Surrogate-model predictions

Q: What does ML-estimated HSE06 give for Sn_C–V_C pair with charge -1 in 4H-SiC?
A: The migration barrier is 5.06 eV.

Task: estimate the ML-HSE06 result for a complex of Cl at a S site and interstitial Cl in bulk 2H-MoS2 (remark: shallow levels aren't counted).
Answer: ε(+1/0) − E_V 0.52 eV

Q: What does ML-estimated HSE06 give for Sr on the Ga sublattice adjacent to In on the Ga sublattice in cubic GaAs (remark: shallow levels aren't counted)?
A: The transition level above valence band (+1/0) is 0.03 eV.

Q: What does surrogate HSE06 give for Cd on Hf's site next to Sn on Hf's site in m-HfO2 (remark: shallow levels aren't counted)?
A: The transition level above valence band (-2/-4) is 4.86 eV.

Q: What does ML-r2SCAN give for Zn-site W with an adjacent Zn vacancy carrying total charge -2 in zinc-blende ZnTe?
A: The rate-limiting migration barrier is 1.6 eV.

Task: estimate the ML-estimated HSE06 result for Ge on Zr's site next to interstitial O in Hf0.5Zr0.5O2 in hafnia's polar orthorhombic form, with Hf and Zr in alternate (001) planes.
Answer: Fermi-level-dependent binding energy at mid-gap 0.5 eV

Q: What does estimated HSE06 give for a complex of carbon at a silicon site and phosphorus in place of one oxygen atom in alpha-quartz SiO2?
A: The pair binding energy at total charge +2 is 3.55 eV.

Task: estimate the ML-predicted r2SCAN result for migration of interstitial Pd in SnO2 (P42/mnm) (rutile, charge 0).
Answer: migration energy 0.37 eV